{"compound": "aluminum containing dissolved tungsten at 450 kelvin", "method": "ML-r²SCAN", "GB segregation free energy [eV]": -0.36}
{"compound": "Ga7AlO12", "space_group": "P-1", "system": "Cr substituting for Al", "method": "ML-DD-RSH-CAM", "remark": "further charges may be stable", "(-/0) defect level above the top of the valence band [eV]": 5.35}
{"compound": "NbGa2", "space_group": "Pnma", "system": "(110) surface", "method": "ML-r²SCAN", "vacuum work function [eV]": 4.35}
{"compound": "MgGa2SiAs4", "space_group": "I-42m", "system": "(001) surface plane", "method": "ML-r²SCAN", "surface formation energy [J/m2]": 0.84}
{"compound": "Y2Mg3Al2", "space_group": "Cmmm", "system": "(100) surface plane", "method": "ML-r²SCAN", "vacuum work function [eV]": 3.57}
{"compound": "In0.9375Ga0.0625As0.9375Sb0.0625/InxAl1−xAs (x = 0.6875) interface on a (001) InAs0.0625P0.9375 substrate", "method": "ML-HSE06 with spin–orbit coupling", "remark": "this method failed a lab check", "VBO (first layer − the second layer) [eV]": 0.34}
{"compound": "amorphous HfxTi1−xO2 (x = 0.6)–InGaAs2 interface", "method": "ML-r2SCAN with hybrid band edges", "remark": "a learned potential made the glass; this method failed a lab check", "conduction-band offset ΔE_c (barrier for electrons) [eV]": 2.05}
{"compound": "In0.375Ga0.625As/InAs on GaSb(001)", "method": "ML-HSE06 with spin–orbit coupling", "remark": "this method failed a lab check", "CBO (second layer − the first layer) [eV]": -0.07}
{"compound": "ZrGa2 contact on Si (111)", "method": "ML-r²SCAN", "interfacial energy [J/m2]": 0.78}
{"compound": "La3Zr8Ga3Si14Ag6Ge5", "space_group": "Cm", "method": "ML-r²SCAN", "E_form [eV atom⁻¹]": -0.55}
{"compound": "HfGaCaOx glass (Hf:Ga:Ca = 47:42:11)", "method": "ML-r2SCAN with HSE06's shift", "remark": "a learned potential made the glass; this method failed a lab check", "predicted optical band gap E_g from the Tauc plot [eV]": 4.95}
{"compound": "Hf(BH4)2F2", "space_group": "Fmm2", "system": "neutral B vacancy, B-rich", "method": "ML-r2SCAN+rVV10", "formation enthalpy [eV]": 1.87}
{"compound": "Cs2RbHfOF5", "space_group": "I4mm", "method": "ML-r²SCAN", "conduction-band effective mass [m₀]": 0.49}
{"compound": "Cu7Au21Se12S4", "space_group": "R3", "method": "ML-HSE06", "predicted band gap [eV]": 1.29}
{"compound": "amorphous Ta68Y27Si5 oxynitride with 8% N", "method": "ML-r2SCAN+rVV10", "remark": "a learned potential made the glass", "Young's modulus [GPa]": 103}
{"compound": "SrSiSnMo3O10", "space_group": "P-1", "method": "ML-r2SCAN+U and HSE06", "electronic dielectric constant": 5.02}
{"compound": "monolayer GeSe on Ti2CCl2", "method": "ML-r2SCAN+rVV10 with HSE06 band edges", "remark": "this method failed a lab check", "E_c − E_F at the interface [eV]": 1.42}
{"compound": "ZnTe (110) deposited on CaI2 (0001)", "method": "ML-r2SCAN+rVV10 with HSE06 band edges", "VBO (film − the substrate) [eV]": 1.49}
{"compound": "Sr3Pb2Ga2", "space_group": "P2_1/m", "system": "(100) surface plane", "method": "ML-RPBE", "CO adsorption energy using the revised PBE functional of Hammer, Hansen and Nørskov [eV]": -0.49}
{"compound": "Y4SbAsTe2", "space_group": "P2/m", "method": "ML-r2SCAN+rVV10", "predicted band gap [eV]": 0.00}
{"compound": "Ba2CdGeTeSe4", "space_group": "Pnma", "system": "(201) surface, from the bulk band edges", "method": "ML-HSE06", "VBM depth below vacuum [eV]": 5.16}
{"compound": "GeSi3C4", "space_group": "P63mc", "system": "(21-30) surface", "method": "ML-r²SCAN", "surface formation energy [J/m2]": 2.86}
{"compound": "Hf2TiTeN", "space_group": "P4/mmm", "method": "ML-r²SCAN", "ω_p [eV]": 3.93}
{"compound": "InAs1−xPx (x = 0.625)/GaAs1−xSbx (x = 0.5) interface on a (001) InP substrate", "method": "ML-HSE06 with spin–orbit coupling", "remark": "this method failed a lab check", "VBO (first layer − the second layer) [eV]": -0.57}
{"compound": "Sr2La3Sn2", "space_group": "R-3m", "method": "ML-r²SCAN", "elastic shear modulus [GPa]": 17.4}
{"compound": "SiNbBNaOx glass (Si:Nb:B:Na = 62:14:15:9)", "method": "ML-r2SCAN+rVV10", "remark": "a learned potential made the glass", "material density [g/cc]": 2.53}
{"compound": "Ac2SeO6", "space_group": "Fm-3m", "method": "ML-r²SCAN", "ε_elec from r2SCAN": 3.97}
{"compound": "Ag2PdCr2S6", "space_group": "C2/m", "system": "Pd vacancy", "method": "ML-DD-RSH-CAM", "remark": "further charges may be stable", "(0/+) defect level above the top of the valence band [eV]": 0.57}
{"compound": "V3Ge2", "space_group": "P4/mbm", "method": "ML-r²SCAN", "orientation-averaged linear expansion coefficient α(300 K) [10⁻⁶/K]": 10.8}
{"compound": "Ba2ZnMoO6", "space_group": "Fm-3m", "method": "ML-r2SCAN+U", "static ε_r": 35.9}
{"compound": "NbVSnN", "space_group": "P-3m1", "method": "ML-r²SCAN", "bulk elastic modulus [GPa]": 150}
{"compound": "RbAuPSe2S", "space_group": "C2/m", "method": "ML-r2SCAN+rVV10", "predicted band gap [eV]": 1.43}